# Surrogate-model predictions for possibly hypothetical materials

Compound & Symmetry & Functional & Interband ε2 (1.25 eV) \\
\hline
AlPdTi$_{2}$ & P4/mmm & ML-DFT-r2SCAN & 26.0 \\
Al$_{2}$PZr$_{6}$ & P$\bar{6}$2m & ML-DFT-r2SCAN & 27.9 \\
AgCaZn$_{3}$ & C2/m & ML-DFT-r2SCAN & 33.6 \\
NaLi2PbSn & P4/nmm & ML-DFT-r2SCAN & 12.8 \\
Ga$_{2}$Hf$_{8}$Rh & C2/m & ML-DFT-r2SCAN & 33.3 \\
Tb2IrC & Cmcm & ML-DFT-r2SCAN & 18.6 \\
Mn5Ga & Cmmm & ML-DFT-r2SCAN & 25.9 \\
Sn$_{2}$Sr$_{3}$ & P4/mbm & ML-DFT-r2SCAN & 10.8 \\
AsMnRh$_{2}$ & Fm$\bar{3}$m & ML-DFT-r2SCAN & 15.9 \\
LaTi$_{4}$Y & Fd$\bar{3}$m & ML-DFT-r2SCAN & 37.1 \\
B$_{3}$BeTa$_{4}$ & Amm2 & ML-DFT-r2SCAN & 23.1 \\
Al$_{4}$Ca$_{2}$MgTi$_{3}$ & P$\bar{4}$m2 & ML-DFT-r2SCAN & 29.1 \\
BFe$_{4}$Ga$_{2}$ & C2 & ML-DFT-r2SCAN & 28.8 \\
CaPt$_{5}$Si$_{2}$ & Immm & ML-DFT-r2SCAN & 30.6 \\
Bi$_{5}$GaMg$_{4}$ & C2/m & ML-DFT-r2SCAN & 22.9 \\
HgNbO$_{6}$SrZr & F$\bar{4}$3m & ML-DFT-r2SCAN & 0.167 \\
As$_{2}$SbSc & Cmmm & ML-r²SCAN+rVV10 & 25.0 \\
Ge$_{7}$Hf$_{4}$O & I$\bar{4}$m2 & ML-DFT-r2SCAN & 31.6 \\
InMg$_{8}$Ru$_{3}$Y$_{3}$ & Pm$\bar{3}$m & ML-DFT-r2SCAN & 21.9 \\
Al$_{3}$As$_{2}$La$_{3}$ & C2/m & ML-DFT-r2SCAN & 20.1 \\
Mg6Si7Ag2Pd21 & I4/mmm & ML-DFT-r2SCAN & 28.9 \\
SrY2Ag9 & P2/m & ML-DFT-r2SCAN & 22.6 \\
Cu$_{9}$Ni$_{9}$Si$_{4}$Ti$_{2}$ & P4/mmm & ML-DFT-r2SCAN & 37.5 \\
Ba$_{2}$PdPt$_{8}$Sr & R$\bar{3}$m & ML-DFT-r2SCAN & 33.0 \\
Au$_{2}$Cu$_{3}$KPd$_{13}$Sn$_{2}$ & P$\bar{3}$m1 & ML-DFT-r2SCAN & 30.7 \\
Fe$_{2}$Mg$_{16}$Rh$_{3}$RuZn$_{6}$ & R$\bar{3}$m & ML-DFT-r2SCAN & 35.3 \\
Al$_{2}$CoMn$_{2}$PtY$_{2}$ & P$\bar{4}$m2 & ML-DFT-r2SCAN & 24.8 \\
EuYLu2O7 & Cmmm & ML-r²SCAN+U & 1.82 \\
IrNb$_{4}$Ni$_{7}$V$_{4}$ & Cm & ML-DFT-r2SCAN & 46.6 \\
Co$_{2}$Y$_{2}$Zn & C2/c & ML-DFT-r2SCAN & 34.0 \\
Ca2Mn3Ti & P63/mmc & ML-DFT-r2SCAN & 28.2 \\
Mg7Sc6In6P6 & P-4m2 & ML-DFT-r2SCAN & 20.1 \\